Approximate values from a learned model:

ZnPtPaO3 (P-1)
functional: ML-r²SCAN+U
heat of formation: -2.45 eV/atom